Rough figures, taken from calculations and perturbed at random.

Note on phosphorus substituted for antimony at the interface of InAs grown on GaSb(001) (0.66×10¹⁴ per cm²): shift of the band offsets (InAs less GaSb) with approximate r2SCAN meta-GGA is -0.01 eV.
Modelling migration of the Mg_{Hf}–V_{Hf} pair in polar orthorhombic HfO₂ (q=-6) (remark: The guest and the vacancy have formal charges of one sign, so they may repel, and be kept together only by the definition) with approximate HSE06 hybrid DFT, one finds that the migration barrier (along [0 0 1]) is 2.59 eV.
For the binding energy (positive if they attract) (between neutral defects) for P on Si's site next to S on Si's site in diamond cubic Si (Fd-3m), the approximate HSE06 hybrid DFT value is 1.3 eV.
Going by approximate PBE0, the transition level above valence band (0/-1) for N on O's site in cubic Y2O3 (Ia-3) should be about 2.81 eV.
Evaluating the electron barrier for a film of Co(0001) on SiC(110) (zinc blende structure) with approximate r²SCAN+rVV10 with HSE06 band edges gives about 0.63 eV.
The partition energy (inside Si0.5Ge0.5 less inside Si) for N replacing Ge or Si at the interface between Si₀.₅Ge₀.₅ and the Si(001) substrate (1.69×10¹⁴ per cm²) (remark: another sort of site lies lower; the alloy is an ordered stand-in), according to approximate r2SCAN meta-GGA, is about -0.01 eV.
The short answer is that the approximate r²SCAN+rVV10 with HSE06 band edges valence offset (film less substrate) for orthorhombic GeSe(001) covered by orthorhombic Y₃TaO₇(100) is -3.67 eV.
